Machine-learning estimates, not calculations

According to ML-estimated r2SCAN+rVV10, I-4 Zr3Te(101)/P6_3/mmc WSe2(0001) (remark: this method failed a lab check: work of separation) has an interface separation energy of 0.83 J/m².
At the ML-estimated r2SCAN+rVV10 level, Fm-3m Au(111)/P2/c LuTaO4(010) (remark: this method failed a lab check: work of separation) shows an interface separation energy of 0.47 J/m².
According to ML-estimated r2SCAN+rVV10, Fm-3m Ir(110)/Ia-3 La2O3(110) (remark: this method failed a lab check: work of separation) has an interface separation energy of 2.26 J/m².
According to ML-estimated r2SCAN+rVV10, Pt3Sn(111) deposited on β-NaFeO2-type MgSiN2(100) (remark: this method failed its lab check) has a work of interfacial separation per unit area of 2.17 J/m².
According to ML-estimated r2SCAN+rVV10, Pm-3m HfRu(100)/Fm-3m Au(100) has an interface separation energy of 4.21 J/m².
At the ML-estimated r2SCAN+rVV10 level, Os(0001) deposited on calcite-type CaCO3(10−14) (remark: this method failed a lab check: a work of adhesion's change between two substrates) shows a work of interfacial separation per unit area of 0.9 J/m².
According to ML-estimated r2SCAN+rVV10, P-62m Pd2Si(10-10)/R-3m MgCN2(01-12) (remark: this method failed a lab check: work of separation) has an interface separation energy of 0.61 J/m².
According to ML-estimated r2SCAN+rVV10, Pbam Ru5Si3(110)/Fm-3m Rb2O(110) (remark: this method failed a lab check: work of separation) has an interface separation energy of 1.55 J/m².
At the ML-estimated r2SCAN+rVV10 level, P63/mmc Pt2Si3(0001) on P-3m1 TiSe2(0001) shows an interface separation energy of 0.72 J/m².
According to ML-estimated r2SCAN+rVV10, Pb(001) on KCl(001) (rock salt structure) (remark: this method failed a lab check: a work of adhesion's change between two substrates) has a work of interfacial separation per unit area of 0.23 J/m².
At the ML-estimated r2SCAN+rVV10 level, C2/m NbSb2(10-1)/P-3m1 Ac2O3(0001) (remark: this method failed a lab check: work of separation) shows an interface separation energy of 0.95 J/m².
At the ML-estimated r2SCAN+rVV10 level, Pm-3m TmAu(110)/Fd-3m YIr2(110) shows an interface separation energy of 3.41 J/m².
At the ML-estimated r2SCAN+rVV10 level, Pnnm Zr2Se(100)/I4/mmm MoSi2(001) shows an interface separation energy of 1.9 J/m².
At the ML-estimated r2SCAN+rVV10 level, Nb(110) deposited on WSi-ended W5Si3-type W5Si3(110) (remark: this method has passed no lab check, and failed one on pairs that react) shows a work of interfacial separation per unit area of 4.77 J/m².
According to ML-estimated r2SCAN+rVV10, Fd-3m YIr2(110) on I4/mmm TiAl3(112) has an interface separation energy of 4.17 J/m².
According to ML-estimated r2SCAN+rVV10, Fm-3m HgPo(100) on R-3m RbNdO2(0001) (remark: this method failed a lab check: work of separation) has an interface separation energy of 0.62 J/m².